ML estimates for materials that may not exist.

When Sr$_{8}$In$_{6}$Cu$_{3}$Ag$_{8}$ (Cm) is calculated with ML-DFT-r2SCAN, the energy width ΔE of the hyperbolic window is 0.000 eV.

When WMn$_{4}$Ir (F$\bar{4}$3m) is calculated with ML-DFT-r2SCAN, the reflectance at 650 nm is 63.2 %.

We ran ML-DFT-r2SCAN on Ti3FeIr4 (P4/mmm) and found that its spin polarization of the density of states at the Fermi level is -23 %.

We ran ML-DFT-r2SCAN on HfPt3Al (C2/m) and found that its colour parameter L* is 76.3.